# Properties predicted by machine learning

ML-r²SCAN shifted to the HSE06 gap run on orthorhombic Pd1 Pt2 S3 (Pmmm, no. 47) finished: direct absorption edge (α = 10 μm⁻¹) = 1.94 eV
ML-r²SCAN run on Zr24AuN19 (P4/mmm) finished: net spin moment = 0.000 μB/atom
ML-r²SCAN+rVV10 run on Ga2Se5 (I4/m) finished: vibrational Helmholtz free energy at 600 K = -179 meV atom⁻¹
ML-r²SCAN + spin-orbit coupling run on tetragonal Br7 Cs2 Cu1 (I4/mmm, no. 139) finished: conduction-band spin-splitting constant α = 0.0000 eV Å